Q: What does ML-r2SCAN+rVV10 give for hexagonal ordered CaSe0.5S0.5 (P63/mmc)?
A: The hole effective mass in the ab plane is 0.83 m₀.

Task: estimate the ML-r2SCAN shifted to the HSE06 gap result for orthorhombic Ag2F5Sc (Pnma).
Answer: long-wavelength birefringence 0.0123